Estimated by a model fitted to DFT

ML-DFT-HSE06 run on monoclinic ZrO2 (space group P21/c), F on O's site next to interstitial N (remark: shallow levels aren't counted) finished: transition level ε(4+/3+) measured from the VBM = 0.89 eV
ML-estimated DFT-HSE06 run on zinc-blende GaAs (space group F-43m), Ta on Ga's site next to Te on As's site (remark: shallow levels aren't counted) finished: transition level ε(3+/2+) measured from the VBM = 0.13 eV
surrogate DFT-HSE06 run on bixbyite In2O3 (space group Ia-3), defect pair of manganese in an interstitial position and a titanium-for-indium substitution (remark: shallow levels aren't counted) finished: transition level ε(4+/3+) measured from the VBM = 1.07 eV
ML-estimated DFT-HSE06 run on HfSiO4 (space group I41/amd), La on Si's site next to a vacancy of Hf (remark: shallow levels aren't counted) finished: transition level ε(2-/3-) measured from the VBM = 2.42 eV
surrogate DFT-HSE06 run on ordered Hf0.5Zr0.5O2 (space group Pc), defect pair of a titanium-for-zirconium substitution and a strontium-for-hafnium substitution, chemically ordered alloy (remark: shallow levels aren't counted) finished: transition level ε(2-/3-) measured from the VBM = 4.25 eV
ML-predicted DFT-HSE06 run on hexagonal La2O3 (space group P-3m1), Ga on La's site next to Ge on La's site (remark: shallow levels aren't counted) finished: transition level ε(-/3-) measured from the VBM = 4.37 eV
ML-DFT-HSE06 run on α-Al2O3 (space group R-3c), defect pair of hydrogen in an interstitial position and an yttrium-for-aluminum substitution (remark: shallow levels aren't counted) finished: transition level ε(+/-) measured from the VBM = 5.42 eV
surrogate DFT-HSE06 run on GaN, defect pair of beryllium in an interstitial position and a zirconium-for-gallium substitution (remark: shallow levels aren't counted) finished: transition level ε(3+/+) measured from the VBM = 2.81 eV
estimated DFT-HSE06 run on Si, defect pair of sodium in an interstitial position and chromium in an interstitial position (remark: shallow levels aren't counted) finished: transition level ε(2+/+) measured from the VBM = 0.66 eV
estimated DFT-HSE06 run on 4H-SiC (space group P63mc), defect pair of a vanadium-for-silicon substitution and a barium-for-silicon substitution (remark: shallow levels aren't counted) finished: transition level ε(0/-) measured from the VBM = 1.42 eV
surrogate DFT-HSE06 run on α-quartz SiO2 (space group P3221), defect pair of the oxygen vacancy and a tin-for-silicon substitution (remark: shallow levels aren't counted) finished: transition level ε(0/-) measured from the VBM = 6.23 eV
estimated DFT-HSE06 run on tetragonal SrTiO3 (space group I4/mcm), defect pair of an yttrium-for-strontium substitution and a carbon-for-oxygen substitution (remark: shallow levels aren't counted) finished: transition level ε(5+/+) measured from the VBM = 2.6 eV
surrogate DFT-HSE06 run on β-Si3N4 (space group P63/m), C on N's site next to S on N's site (remark: shallow levels aren't counted) finished: transition level ε(2+/+) measured from the VBM = 0.73 eV
estimated DFT-HSE06 run on ferroelectric orthorhombic HfO2, defect pair of a native oxygen interstitial and a tellurium-for-oxygen substitution (remark: shallow levels aren't counted) finished: transition level ε(6+/4+) measured from the VBM = 0.42 eV
surrogate DFT-HSE06 run on MgO (space group Fm-3m), B on Mg's site next to interstitial Cu (remark: shallow levels aren't counted) finished: transition level ε(2+/0) measured from the VBM = 4.59 eV
ML-DFT-HSE06 run on 2H-WSe2, defect pair of a silicon-for-selenium substitution and a molybdenum-for-tungsten substitution (remark: shallow levels aren't counted) finished: transition level ε(-/2-) measured from the VBM = 1.21 eV